In0.625Ga0.375Sb/GaSb on InAs(001); ML-HSE06 with spin–orbit coupling (remark: this method failed a lab check); hole barrier from In0.625Ga0.375Sb into GaSb 0.20 eV
(01-15) Fe3Ir2 surface (space group R-3m); ML-DFT (r2SCAN); vacuum work function 4.96 eV